Estimates for ideal, clean interfaces

surrogate r²SCAN+rVV10 run on P42/mnm IrO2(110) on Pm-3m TmTl(110) finished: W_sep = 4.02 J/m2
surrogate r²SCAN+rVV10 run on rhombohedral RbLaO2(10-14)/TiO2(112) [I4_1/amd] finished: W_sep = 0.68 J/m2
surrogate r²SCAN+rVV10 run on Cmcm TiSi2(021) on I41md TaAs(103) finished: W_sep = 2.85 J/m2
surrogate r²SCAN+rVV10 run on cubic ZrRh3(110)/monoclinic Nb2O5(100) (remark: this method failed a lab check: work of separation) finished: W_sep = 2.13 J/m2
surrogate r²SCAN+rVV10 run on orthorhombic CuSe2(010)/rhombohedral PdCoO2(0001) finished: W_sep = 2.59 J/m2
surrogate r²SCAN+rVV10 run on P4/mmm SrNb4O6(001) on Pm-3m YB6(111) finished: W_sep = 1.02 J/m2
surrogate r²SCAN+rVV10 run on orthorhombic NiGe(001)/tetragonal NbRu(110) finished: W_sep = 3.62 J/m2
surrogate r²SCAN+rVV10 run on Pa-3 MgTe2(100) on Fd-3m Lu2Ti2O7(100) finished: W_sep = 0.89 J/m2
surrogate r²SCAN+rVV10 run on Fd-3m LuIr2(100) on Pm-3n Nb3Ge(100) finished: W_sep = 5.27 J/m2
surrogate r²SCAN+rVV10 run on Ag(001) in contact with MoO3(100) (remark: this method failed a lab check: a work of adhesion's change between two substrates) finished: W_sep = 0.86 J/m2
surrogate r²SCAN+rVV10 run on tetragonal Hf2Si(211)/cubic FeRh(100) finished: W_sep = 4.04 J/m2
surrogate r²SCAN+rVV10 run on cubic TbZn(100)/tetragonal CaGeN2(001) (remark: this method failed a lab check: work of separation) finished: W_sep = 2.81 J/m2
surrogate r²SCAN+rVV10 run on hexagonal Pm(0001)/hexagonal BeO(0001)A (remark: this method failed a lab check: work of separation) finished: W_sep = 1.63 J/m2
surrogate r²SCAN+rVV10 run on Cr(110) in contact with CdF2(110) (remark: this method failed a lab check: a work of adhesion's change between two substrates) finished: W_sep = 2.32 J/m2
surrogate r²SCAN+rVV10 run on tetragonal ZrSiS(001)/monoclinic HfO2(10-1) (remark: this method failed a lab check: work of separation) finished: W_sep = 0.74 J/m2
surrogate r²SCAN+rVV10 run on Im-3m Li(111) on Fm-3m LaS(100) finished: W_sep = 0.83 J/m2